Properties predicted by machine learning.

ML-r²SCAN run on RaDyCuS3 (Cmcm), (130) surface (remark: 4f levels left out) finished: ionisation energy = 3.9 eV